Output of a DFT surrogate for known or invented materials (not first-principles results).

[ML-DFT (r2SCAN)] PtP2 (C2/c), at a temperature of 300 K: κ_lat without phonon-isotope scattering = 63 W/mK
[ML-DFT (r2SCAN)] Sr2YMnZn2C3 (R3m): unscreened plasma frequency = 2.59 eV
[ML-DFT (r2SCAN)] Pd3Ru5Co (R-3): estimated energy gap = 0.00 eV
[ML-r2SCAN with HSE06 band edges] ScAl3/SiGe(110) (remark: this method failed a lab check): n-SBH = 0.56 eV